| compound | space group | theory | predicted bandgap [eV] |
|---|---|---|---|
| NaMnO4 | P21/c | ML-HSE06 | 3.19 |
| monoclinic MgAl2TeSe3 | No. 10 | ML-HSE06 | 2.20 |
| trigonal Sr2VO(P2O7) | No. 147 | ML-HSE06 | 3.53 |
| monoclinic RbPaSiO5 | No. 15 | ML-HSE06 | 5.18 |
| LaTl2Te2PtBr13 | R-3 | ML-HSE06 | 2.45 |
| rhombohedral CuMgO2 | No. 166 | an ML model of an optimally tuned hybrid with spin-orbit coupling | 2.96 |
| monoclinic Al2GaPO7 | No. 15 | ML-HSE06 | 6.24 |
| orthorhombic Y4Mo4O11 | No. 55 | ML-HSE06 | 1.01 |
| SbMnW17S35 | P3m1 | ML-HSE06 | 0.08 |
| hexagonal Ba3FeP2O9 | No. 187 | ML-HSE06 | 3.65 |
| tetragonal Sc2Ta7Si2Sn3O26 | No. 139 | ML-HSE06 | 0.00 |
| K2Ra2SrO4 | R-3m | ML-HSE06 | 3.14 |